# Values estimated by a neural network for known or invented materials (not simulated directly)

Crystal  Theory  Mass density (ρ) [g/cc]
a-La2O3-Al2O3-SiO2 (29.1 mol% SiO2 and 19.7 mol% Al2O3, balance La2O3)  an ML model of a learned potential  5.06